Machine-learning estimates, not calculations

Q: What does ML-HSE06 give for the La_B-Ni_i complex in h-BN?
A: The binding energy of the neutral pair is 1.27 eV.

Task: estimate the ML-HSE06 result for the P_O-V_O pair in cubic Y2O3.
Answer: binding energy (positive if they attract) (Fermi level at the conduction band's bottom) 0.18 eV